Estimated by a model fitted to DFT

crystal	theory	remark	result
I4mm BaSrTi₂O₆(100) [perovskite (110)]/P2₁2₁2₁ GeF₂(011)	ML-predicted r²SCAN+rVV10	-	separation work 0.87 J m-2
F-43m NiMnSb(110) on Fm-3m CaTe(100)	ML-predicted r²SCAN+rVV10	this method failed a lab check: work of separation	separation work 0.69 J m-2
P-3m1 Zr₅Te₆(11-20)/Pnma Pt₂Ge₃(201)	ML-predicted r²SCAN+rVV10	-	separation work 1.92 J m-2
I4/mcm CuAl2(101) on P63/mmc Pt2B(0001)	ML-predicted r²SCAN+rVV10	-	separation work 3.8 J m-2
IrO₂(110)/CuAu(101) interface	ML-predicted r²SCAN+rVV10	this method has passed no lab check, and failed one on pairs that react	ideal work of separation (W_sep) 1.93 J m-2
Fm-3m ScSe(100) on R-3 YI3(0001)	ML-predicted r²SCAN+rVV10	this method failed a lab check: work of separation	separation work 0.3 J m-2
Pb(001) on SrO-ended SrTiO3(001) (cubic perovskite structure)	ML-predicted r²SCAN+rVV10	this method failed a lab check: a work of adhesion's change between two substrates	ideal work of separation (W_sep) 0.4 J m-2
I4/mmm TiGa₃(001)/P4/nmm ThOSe(001)	ML-predicted r²SCAN+rVV10	this method failed a lab check: work of separation	separation work 0.8 J m-2